Surrogate-model predictions

Task: estimate the ML-r2SCAN result for Ga-vacancy-assisted migration of Ga-site Ni in wurtzite gallium mononitride (2- charge state).
Answer: migration barrier 2.34 eV

Task: estimate the surrogate r2SCAN result for interstitial Nb diffusion in rhombohedral yttrium oxide fluoride (5+ charge state).
Answer: migration barrier 2.57 eV

Q: What does ML-estimated HSE06 give for interstitial Sn diffusion in anatase titanium(IV) oxide (neutral charge state)?
A: The migration barrier is 1.04 eV.

Q: What does ML-predicted r2SCAN give for interstitial Hf diffusion in diamond-cubic elemental silicon (2+ charge state)?
A: The migration barrier is 1.98 eV.

Q: What does ML-predicted r2SCAN give for Al-vacancy-assisted migration of Al-site Zr in zinc-blende aluminium arsenide (2- charge state)?
A: The migration barrier is 1.97 eV.

Q: What does ML-estimated r2SCAN give for interstitial Nb diffusion in zinc-blende boron nitride (1+ charge state)?
A: The migration barrier is 1.98 eV.

Task: estimate the ML-predicted r2SCAN result for Si migration by the interstitial mechanism in HfO2 (Pca21) (polar orthorhombic, charge +2).
Answer: migration barrier 1.81 eV

Q: What does ML-predicted HSE06 give for interstitial Cr diffusion in rutile germanium oxide (3+ charge state)?
A: The migration barrier is 1.45 eV.

Task: estimate the estimated r2SCAN result for interstitial Ta diffusion in zinc-blende gallium monoarsenide (2+ charge state).
Answer: migration barrier 1.87 eV

Task: estimate the ML-estimated HSE06 result for interstitial Ni diffusion in 3C-carborundum (2+ charge state).
Answer: migration barrier 2.81 eV

Q: What does estimated r2SCAN give for K migration by the vacancy mechanism in Cu (Fm-3m) (fcc, on Cu's site, paired with a vacancy of Cu)?
A: The migration barrier is 1.33 eV.

Task: estimate the ML-estimated r2SCAN result for Ru-vacancy-assisted migration of Ru-site Al in hcp elemental ruthenium.
Answer: migration barrier 2.12 eV